Properties predicted by machine learning for real and hypothetical materials (not calculations).

BL AuI / ML-r²SCAN+rVV10 (remark: this method failed a lab check) / interlayer separation energy 0.262 J m⁻²
Ta$_{4}$C$_{3}$ [R$\bar{3}$m], (11$\bar{2}$3) slab / ML-DFT-PBEsol / work function Φ 4.02 eV